LaOF (100) deposited on ZrSe3 (001) / ML-r2SCAN+rVV10 with HSE06 band edges / VBO (film relative to the substrate) -0.44 eV
interface of Zn0.3125Cd0.6875Se with In0.5625Al0.4375As (substrate: InP(001)) / ML-HSE06 + spin-orbit coupling (remark: this method failed a lab check) / VBO (first layer relative to the second layer) -0.59 eV
KRbUMn3S7 in Cmcm / ML-r²SCAN / heat of formation -1.37 eV atom⁻¹
Sr4CuO5 in Pbcm, at 300 K / ML-r²SCAN / lattice thermal conductivity without isotope scattering 5.8 W m-1 K-1
CrMoO6 in P21/c, no. 14 / ML-r²SCAN / effective mass of electrons 3.6 m₀
SrMg2N2 in P-3m1, no. 164, point defect O_N / ML-r2SCAN with HSE06 band edges (remark: further charges may be stable) / trap level E_t − E_v (+1/0) 2.95 eV
Cr2O3 (01-12) deposited on BeTe (110) / ML-r2SCAN+rVV10 with HSE06 band edges / VBO (film relative to the substrate) -2.52 eV
Ag2BeSiSe4 in I-4, no. 82, point defect H_i, in the growth that favours it most / ML-r2SCAN with HSE06 band edges (remark: further charges may be stable) / defect formation energy at mid-gap 1.82 eV
a-(Al2O3)0.258(SiO2)0.39(ZnO)0.352 / ML-r2SCAN+rVV10 (remark: a learned potential made the glass) / E_form -2.74 eV atom⁻¹
Li3AmS3 in R-3, (0001) surface / ML-r²SCAN / surface energy σ 0.39 J/m^2
TmN (100)/RbCl (100) interface, fit 2 / ML-r2SCAN+rVV10 (remark: this method failed a lab check) / work of separation W_sep 0.36 J/m^2
F-43m SiC(100) on P-421m AgYTe2(001) / ML-r2SCAN+rVV10 with HSE06 band edges / VBO (film relative to the substrate) -1.07 eV
a-(Al2O3)0.312(TiO2)0.326(HfO2)0.255(Y2O3)0.106 / ML-r²SCAN (remark: a learned potential made the glass) / static relative permittivity ε_r 16.0
ScRu on CdSe(0001) / ML-r²SCAN / interfacial energy σ -0.85 J/m^2
SrV3O8 in Cm, interstitial Sr / ML-r2SCAN with HSE06 band edges (remark: further charges may be stable) / trap level E_t − E_v (0/-1) 2.04 eV
Ga8As7N in F-43m, no. 216 / ML-r²SCAN / direction-averaged coefficient of linear thermal expansion (CLTE) at 300 K 7.1 ppm/°C
Tb2Te4O11 in C2/c, no. 15, at 300 K / ML-r²SCAN / lattice thermal conductivity without isotope scattering 2.41 W m-1 K-1
ordered Ge0.5Si0.5O2 in P3121, no. 152, point defect N_O / ML-r2SCAN with HSE06 band edges (remark: further charges may be stable) / trap level E_t − E_v (+1/0) 1.39 eV
LaGaO3/LaAl0.25Sc0.75O3 on NaNbO3(001) / an ML model of a dielectric-dependent hybrid + spin-orbit coupling (remark: this method failed a lab check) / CBO (second layer relative to the first layer) 0.64 eV
Sc4Al4TlSe6S4 in I4/mmm, (112) surface / ML-r²SCAN / adsorption energy of CO calculated with the r²SCAN functional -1.01 eV
LuHfPd in P4mm, no. 99 / ML-r²SCAN / B_0 105 GPa
a-Mg0.8Sc0.2O1.1/1L-WSe2 stack / ML-r2SCAN with hybrid band edges (remark: a learned potential made the glass; this method failed a lab check) / CBO (insulator relative to the semiconductor) 2.44 eV
TiN/Si (110) Schottky junction / ML-r²SCAN / interfacial energy σ 1.90 J/m^2
Zn3BeSe4 in I-42m, no. 121, point defect Se_i / ML-HSE (remark: further charges may be stable) / trap level E_t − E_v (+1/0) 0.45 eV
HoSc4Ru5 in P4/mmm / ML-r²SCAN / B_0 146 GPa
AcIrSe3 in Pnma, no. 62, (101) slab / ML-r2SCAN+rVV10 / surface energy σ 0.89 J/m^2
Ti22Tc11Pd4Pt8 in P-42m, no. 111, (001) slab / ML-r²SCAN / surface energy σ 2.18 J/m^2
Ac4As3 in R-3m, no. 166 / ML-r2SCAN+D4 / heat of formation -1.45 eV atom⁻¹
Ca2WO5 in Cmc21, no. 36 / ML-r²SCAN (remark: without LO-TO splitting) / ω_max(Γ) 921 cm^-1
ordered Ba1.5Ca1.5MgPd4 in P63mc, no. 186 / ML-r²SCAN / heat of formation -0.62 eV atom⁻¹
CsAgPdCl6 in P-31c / ML-r2SCAN+rVV10 / effective mass of electrons 8.9 m₀
Eu6Al2V7Mo3O32 in P-6, no. 174 / ML-r²SCAN / estimated energy band gap 0.00 eV